Formula & Space group & Functional & Result \\
\hline
LaCu$_{4}$Au & F-43m & ML-r2SCAN & plasma energy ħω_p 3.35 eV \\
Ba$_{2}$Y$_{3}$In$_{5}$Sn & P-6m2 & ML-r2SCAN & plasma energy ħω_p 2.05 eV \\
LaMn$_{6}$GaGe$_{5}$ & P-6m2 & ML-r2SCAN & plasma energy ħω_p 2.27 eV \\
SeIn3Sn4 & P4/mmm & ML-r2SCAN & plasma energy ħω_p 6.61 eV \\
YZnGa$_{2}$Ag$_{2}$ & P2/m & ML-r2SCAN & plasma energy ħω_p 5.14 eV \\
Ag3Mg2In & P2/c & ML-r2SCAN, from the Fermi surface & average unscreened plasma frequency 6.96 eV \\
V3Co4Sn3 & P3m1 & ML-r2SCAN & plasma energy ħω_p 1.33 eV \\
ordered LaPt$_{2}$As$_{1.5}$Sb$_{0.5}$ & P-4m2 & ML-r2SCAN & plasma energy ħω_p 3.68 eV \\
YScBiSe & P-4m2 & ML-r2SCAN+rVV10 & plasma energy ħω_p 3.47 eV \\
Hf$_{6}$GaBi$_{8}$Pd & R-3 & ML-r2SCAN+rVV10 & plasma energy ħω_p 2.68 eV \\
Sr3Be8Si3Sn4Ge2 & Immm & ML-r2SCAN & plasma energy ħω_p 3.80 eV \\
Y$_{2}$Si & P4/nmm & ML-r2SCAN & plasma energy ħω_p 2.11 eV \\